Estimates for ideal, clean interfaces

When a film of V6C5(0001) [P3_112] on Ti2AlC(0001) [P6_3/mmc] is calculated with surrogate r2SCAN+rVV10, the work of separation is 6 J/m². When a film of W(100) [Im-3m] on HgCdO2(010) [C2/m] is calculated with surrogate r2SCAN+rVV10 (remark: this method failed a lab check: work of separation), the work of separation is 3.8 J/m². When a film of FeAl6(111) [Cmcm] on FeNi(001) [P4/mmm] is calculated with surrogate r2SCAN+rVV10, the work of separation is 3.6 J/m². We ran surrogate r2SCAN+rVV10 on Re(0001)/WB(112) (α-MoB type) (remark: this method has passed no lab check, and failed one on pairs that react) and found that its work of separation is 5 J/m². When a film of Mn2Au(110) [I4/mmm] on SrSn(001) [Cmcm] is calculated with surrogate r2SCAN+rVV10, the work of separation is 1.4 J/m². When P63/mmc Ti3AlC2(0001) on Pnma IrSi(010) is calculated with surrogate r2SCAN+rVV10, the work of separation is 4.9 J/m². We ran surrogate r2SCAN+rVV10 on a film of Cu2SnTe3(121) [Imm2] on RbSmS2(11-20) [R-3m] (remark: this method failed a lab check: work of separation) and found that its work of separation is 0.6 J/m². When a film of PrCd(111) [Pm-3m] on WN(0001) [P-6m2] is calculated with surrogate r2SCAN+rVV10, the work of separation is 3.9 J/m². When Fm-3m Co2MnSi(110) on Fd-3m Si(110) is calculated with surrogate r2SCAN+rVV10 (remark: this method failed a lab check: work of separation), the work of separation is 3.6 J/m². We ran surrogate r2SCAN+rVV10 on a film of MgPd(111) [Pm-3m] on CuGaS2(110) [I-42d] (remark: this method failed a lab check: work of separation) and found that its work of separation is 1.6 J/m². When a film of CoPt(001) [P4/mmm] on ScAl3N4(010) [Cm] [wurtzite (11-20)] is calculated with surrogate r2SCAN+rVV10 (remark: this method failed a lab check: work of separation), the work of separation is 2.3 J/m². When P42/mnm IrO2(110) on P6422 TaSi2(10-10) is calculated with surrogate r2SCAN+rVV10, the work of separation is 3.9 J/m².